These calculated values have been blurred a little, so none is exact

1. baddeleyite-type HfO2, 1NN complex of Nb occupying one Hf site with substitutional Y on the Hf site: approximate HSE06 reaction energy gain for Nb_Hf(-1) + Y_Hf(-1) → Nb_Hf–Y_Hf(-2) -0.21 eV
2. diamond-cubic Ge, As on Ge's site next to Bi on Ge's site: approximate HSE06 thermodynamic charge transition level (+2/0) from the valence band -0.13 eV
3. diamond cubic Si in Fd-3m, N interstitial with N on the Si sublattice as its nearest neighbour: approximate HSE06 equilibrium binding energy at the valence band's top 1.53 eV
4. bixbyite In2O3 in Ia-3, Mg on In's site: approximate HSE06 (remark: the host may rearrange around Mg_In(+1)) E(+1/0) − E_VBM 0.7 eV
5. 3C-SiC in F-43m, N_C-H_i pair: approximate HSE06 E_B (neutral) 0.99 eV
6. Ga2O3 in C2/m, C_int in the +4 charge state, β-phase: approximate HSE06 hopping barrier for long-range diffusion (along [0 1 0]) 1.29 eV
7. HfZrO4 in Pc, interstitial Cr atom in the +3 charge state, ordered ferroelectric, unpaired electrons: 3: approximate HSE06 migration enthalpy (along [1 0 0]) 3.95 eV
8. wurtzite GaN in P63mc, complex of carbon at a nitrogen site and zinc replacing a gallium atom: approximate HSE06 binding energy (positive if they attract) (between neutral defects) 0.57 eV